Machine-learning estimates, not calculations

surrogate r2SCAN+rVV10 gives P42/mnm MoO2(100) on Pbcn CaNb2O6(010) (remark: this method failed a lab check: work of separation) an ideal work of separation (W_sep) of 0.9 J m⁻².
surrogate r2SCAN+rVV10 predicts that hexagonal TaB₂ (10-12) deposited on hexagonal Mo₂GaC (0001) has an ideal work of separation (W_sep) of 4.5 J m⁻².
surrogate r2SCAN+rVV10 gives cubic ScF₃ (110) deposited on orthorhombic LaCrO₃ (001) an ideal work of separation (W_sep) of 2.3 J m⁻².
surrogate r2SCAN+rVV10 gives hexagonal LiPd (0001) deposited on cubic Ta₃Al₂C (100) an ideal work of separation (W_sep) of 3.6 J m⁻².
surrogate r2SCAN+rVV10 predicts that β-W (110) deposited on monoclinic NbSb₂ (20-1) has an ideal work of separation (W_sep) of 3.4 J m⁻².
surrogate r2SCAN+rVV10 gives tetragonal Sr₂TiO₄ (110) deposited on tetragonal Cu₂ZnGeSe₄ (101) an ideal work of separation (W_sep) of 1.2 J m⁻².
surrogate r2SCAN+rVV10 predicts that tetragonal CuAu (110) deposited on tetragonal CuInSe₂ (101) (remark: this method failed a lab check: work of separation) has an ideal work of separation (W_sep) of 1.2 J m⁻².
surrogate r2SCAN+rVV10 predicts that β′-TaRu (101) deposited on antifluorite Mg₂Si (110) (remark: this method failed a lab check: work of separation) has an ideal work of separation (W_sep) of 3.2 J m⁻².
surrogate r2SCAN+rVV10 gives cubic YB₁₂ (100) deposited on rhombohedral LaCuO₃ (11-20) an ideal work of separation (W_sep) of 3.2 J m⁻².
surrogate r2SCAN+rVV10 predicts that tetragonal YSi₂ (001) deposited on monoclinic Ni₃Sn₄ (100) has an ideal work of separation (W_sep) of 2.8 J m⁻².
surrogate r2SCAN+rVV10 predicts that Fm-3m Ir(100) on P4/mmm MnGa(001) has an ideal work of separation (W_sep) of 6.6 J m⁻².
surrogate r2SCAN+rVV10 gives cubic LaH₂ (111) deposited on hexagonal TaSi₂ (10-11) an ideal work of separation (W_sep) of 2.2 J m⁻².
surrogate r2SCAN+rVV10 gives half-Heusler DyNiSb (100) deposited on zinc-blende ZnTe (110) an ideal work of separation (W_sep) of 1.1 J m⁻².
surrogate r2SCAN+rVV10 predicts that tetragonal BiOBr (001) deposited on rhombohedral RbTmS₂ (10-11) has an ideal work of separation (W_sep) of 0.2 J m⁻².
surrogate r2SCAN+rVV10 gives Pnma ThS2(100) on Fm-3m KF(100) an ideal work of separation (W_sep) of 0.2 J m⁻².
surrogate r2SCAN+rVV10 predicts that bcc Cr (110) deposited on rhombohedral LaAlO₃ (11-20) (remark: this method failed a lab check: work of separation) has an ideal work of separation (W_sep) of 2 J m⁻².
surrogate r2SCAN+rVV10 predicts that I4/mmm TiGa3(001) on Fm-3m PbSe(100) (remark: this method failed a lab check: work of separation) has an ideal work of separation (W_sep) of 1.4 J m⁻².
surrogate r2SCAN+rVV10 predicts that cubic TiC (100) deposited on monoclinic Ga₄GeO₈ (20-1) (remark: this method failed a lab check: work of separation) has an ideal work of separation (W_sep) of 0.6 J m⁻².
surrogate r2SCAN+rVV10 gives orthorhombic CuTe (001) deposited on tetragonal TaTe₄ (100) an ideal work of separation (W_sep) of 0.3 J m⁻².
surrogate r2SCAN+rVV10 gives cubic Ba₃SnO (100) deposited on cubic ZnS (110) (remark: this method failed a lab check: work of separation) an ideal work of separation (W_sep) of 1 J m⁻².
surrogate r2SCAN+rVV10 predicts that Pm-3m NiAl(110) on P63/mmc MoSe2(0001) (remark: this method failed a lab check: work of separation) has an ideal work of separation (W_sep) of 0.6 J m⁻².
surrogate r2SCAN+rVV10 gives tetragonal LaOF (100) deposited on orthorhombic LaInO₃ (100) an ideal work of separation (W_sep) of 1.3 J m⁻².
surrogate r2SCAN+rVV10 gives Pnma Co2Si(100) on F-43m BeSe(100) (remark: this method failed a lab check: work of separation) an ideal work of separation (W_sep) of 2.2 J m⁻².
surrogate r2SCAN+rVV10 gives cuprite Cu₂O (110) deposited on tetragonal GeO₂ (110) an ideal work of separation (W_sep) of 1 J m⁻².
surrogate r2SCAN+rVV10 predicts that fcc Th (100) deposited on antiperovskite K₃AuO (100) (remark: this method failed a lab check: work of separation) has an ideal work of separation (W_sep) of 0.9 J m⁻².
surrogate r2SCAN+rVV10 gives the Os (0001)/calcium hexaboride-type YB₆ (111) interface (remark: this method has passed no lab check, and failed one on pairs that react) a separation work of 3.5 J m⁻².
surrogate r2SCAN+rVV10 gives P63/mmc Cr2AlC(0001) on Pm-3m Ti3AlC(100) an ideal work of separation (W_sep) of 4.7 J m⁻².
surrogate r2SCAN+rVV10 gives hexagonal TiB₂ (0001) deposited on wurtz-stannite Cu₂MgSiS₄ (010) (remark: this method failed a lab check: work of separation) an ideal work of separation (W_sep) of 2.8 J m⁻².
surrogate r2SCAN+rVV10 predicts that zinc-blende ZnTe (110) deposited on cubic NaBr (100) has an ideal work of separation (W_sep) of 0.2 J m⁻².
surrogate r2SCAN+rVV10 gives hexagonal Ti₂GaC (10-10) deposited on cubic AuZn (110) an ideal work of separation (W_sep) of 2.3 J m⁻².
surrogate r2SCAN+rVV10 gives tetragonal Ti₂N (110) deposited on trigonal Ti₂O (10-10) an ideal work of separation (W_sep) of 4.6 J m⁻².
surrogate r2SCAN+rVV10 predicts that Im-3m Mo(110) on P42/mnm ZnF2(110) (remark: this method failed a lab check: work of separation) has an ideal work of separation (W_sep) of 1.2 J m⁻².